crystal	space group	functional	result
Al₃La₂Ni₄Si	I4̄c2	ML-r2SCAN	absorption cross section per particle volume (C_abs/V) for a small sphere immersed in water, 700 to 1350 nm 6.30 μm²/μm³
Bi15Te7I2Br15O7	P21	ML-r²SCAN shifted to the HSE06 gap with spin–orbit coupling	birefringence at 589 nm 0.47
Pb (001) bonded to MoB (110)	-	ML-r²SCAN+rVV10	interfacial separation 2.10 Å
Mg6IrTa2	P-3m1	ML-r2SCAN	reflectivity at 550 nm 66.8 %
MgRh2Zn3	P21/m	ML-r2SCAN	elastic stiffness constant C33 212 GPa
Rh(001) on N-ended Ta2N(0001) (ε-Fe2N structure)	-	ML-r²SCAN+rVV10	interfacial separation 1.48 Å
AgNaS₃Zr	P2₁/m	ML-r²SCAN with spin–orbit coupling	conduction-band spin-splitting coefficient α 0.0000 eV Å
Al₂C₂Ca	P3̄m1	ML-HSEsol	volume per atom 12.7 Å³ per atom